Ni (111) bonded to Li₂CO₃ (001) by ML-r2SCAN+rVV10 with HSE06 band edges => electron barrier height 4.10 eV
P6/mmm YGa2(11-20) on I4/mmm Ca4Bi2O(001) by ML-r2SCAN+rVV10 with HSE06 band edges (remark: this method failed a lab check) => electron barrier height 0.73 eV
TlSeCl₇ [P2₁/c] by ML-r2SCAN+U+rVV10 => average electron effective mass 1.61 m0
V₄Sc₂O₁₃ [P2₁/c] by ML-r2SCAN+U => average electron effective mass 3.7 m0